Crystal & Symmetry & Theory & Formation energy [eV per atom] \\
\hline
hexagonal CsCr$_3$F$_9$ & P6/mmm & ML-r²SCAN+U & -3.01 \\